Surrogate-model predictions

molybdenite (molybdenum(IV) sulfide) (P6_3/mmc), complex formed by substitutional Nb on the Mo site and a missing Mo atom
functional: ML-HSE06
binding energy (positive if they attract) (between neutral defects): 0.34 eV

diamond-cubic elemental silicon, B interstitial migration, neutral charge state
functional: ML-predicted HSE06
migration barrier: 0.77 eV

monoclinic hafnium dioxide (P2_1/c), complex formed by substitutional Br on the O site and substitutional Fe on the Hf site
functional: estimated HSE06
binding energy (positive if they attract) (Br_O(-1) + Fe_Hf(-2) → Br_O–Fe_Hf(-3)): 0.77 eV

alpha-Al2O3 (R-3c), interstitial Cu next to interstitial Cu
functional: ML-predicted HSE06
binding energy (positive if they attract) (between neutral defects): 2.69 eV

β-Ga2O3 (C2/m), As on O's site next to Li on Ga's site
functional: ML-predicted HSE06
binding energy (positive if they attract) (As_O(0) + Li_Ga(-2) → As_O–Li_Ga(-2)): 0.45 eV

bixbyite scandium(III) oxide, vacancy-assisted diffusion of substitutional Hf on Sc sites, 2- charge state
functional: ML-r²SCAN
migration barrier: 3.14 eV

4H-SiC (P63mc), F on Si's site next to Ti on Si's site
functional: ML-estimated HSE06
binding energy (positive if they attract) (Fermi level at mid-gap): 0.7 eV

rutile TiO2 (P42/mnm), F on O's site next to W on Ti's site
functional: estimated HSE06
remark: shallow levels aren't counted
transition level above valence band (+2/+1): 2.97 eV

wurtzite aluminium nitride (P6_3mc), complex formed by substitutional As on the N site and a N interstitial
functional: ML-estimated HSE06
binding energy (positive if they attract) (As_N(0) + N_i(-3) → As_N–N_i(-3)): 0.45 eV

hexagonal boron nitride, complex formed by substitutional C on the B site and substitutional F on the N site
functional: ML-HSE06
remark: shallow levels aren't counted
transition level below conduction band (0/-1): 1.78 eV

rhombohedral perovskite lanthanum aluminum oxide, complex formed by substitutional Li on the Al site and a La interstitial
functional: ML-estimated HSE06
binding energy (positive if they attract) (Li_Al(0) + La_i(+3) → Li_Al–La_i(+3)): 1.25 eV

monoclinic ZrO2 (P21/c), interstitial H next to interstitial N
functional: estimated HSE06
remark: shallow levels aren't counted
transition level above valence band (+2/0): 2.13 eV

α-quartz silicon(IV) oxide, complex formed by substitutional P on the O site and substitutional S on the O site
functional: ML-HSE06
remark: shallow levels aren't counted
transition level above valence band (0/-1): 4.18 eV

HfZrO4 (hafnium zirconate) (Pc), complex formed by substitutional La on the Hf site and substitutional Sb on the Hf site, alloy with ordered site occupancy
functional: surrogate HSE06
remark: shallow levels aren't counted
transition level below conduction band (0/-2): 1.51 eV

wurtzite GaN (P63mc), Ge on Ga's site next to Zn on Ga's site
functional: ML-predicted HSE06
binding energy (positive if they attract) (Ge_Ga(+1) + Zn_Ga(-1) → Ge_Ga–Zn_Ga(0)): 0.52 eV

InGaZnO4 (indium gallium zinc oxide) (P2/m), complex formed by substitutional F on the O site and substitutional W on the In site, alloy with ordered site occupancy
functional: ML-HSE06
binding energy (positive if they attract) (Fermi level at the valence band's top): -0.91 eV

bixbyite yttrium(III) oxide, vacancy-assisted diffusion of substitutional P on O sites, 1+ charge state
functional: estimated HSE06
migration barrier: 1.99 eV

zinc-blende SiGe (F-43m), complex formed by substitutional F on the Si site and substitutional P on the Ge site, alloy with ordered site occupancy
functional: ML-estimated HSE06
binding energy (positive if they attract) (F_Si(0) + P_Ge(+1) → F_Si–P_Ge(+1)): 0.96 eV

germanium-I, complex formed by S at a substitutional site and an O interstitial
functional: surrogate HSE06
binding energy (positive if they attract) (Fermi level at the valence band's top): 0.46 eV

cubic indium monophosphide (F-43m), complex formed by substitutional C on the P site and a Cr interstitial
functional: ML-estimated HSE06
binding energy (positive if they attract) (Fermi level at the valence band's top): 1.06 eV

zinc-blende gallium monoarsenide, vacancy-assisted diffusion of substitutional O on As sites, 2- charge state
functional: ML-predicted r²SCAN
migration barrier: 2.87 eV